Ti3PtN (R-3c, No. 167) was studied in ML-DFT-r2SCAN, where its reflectivity for light of wavelength 550 nm equals 48.2 %.
Within ML-DFT-r2SCAN, ZrRhB3 (Cmcm, No. 63) is found to have a reflectivity for light of wavelength 550 nm of 52.2 %.
EuCr2Ga3 (Cmcm) was studied in ML-DFT-r2SCAN, where its reflectivity for light of wavelength 550 nm equals 50.0 %.
Within ML-DFT-r2SCAN, Y4Rh2Cu (R-3m) is found to have a reflectivity for light of wavelength 550 nm of 45.6 %.
La2GeSb (Cmcm, No. 63) was studied in ML-r2SCAN+rVV10, where its reflectivity for light of wavelength 550 nm equals 40.5 %.
Within ML-DFT-r2SCAN, Mg5Al5Ag2Ru8 (I-42d, No. 122) is found to have a reflectivity for light of wavelength 550 nm of 53.7 %.
Within ML-DFT-r2SCAN, SrNi4Sn12 (Im-3, No. 204) is found to have a reflectivity for light of wavelength 550 nm of 66.9 %.
Ti3Ge2Ir24O4 (P-1, No. 2) was studied in ML-DFT-r2SCAN, where its reflectivity for light of wavelength 550 nm equals 60.2 %.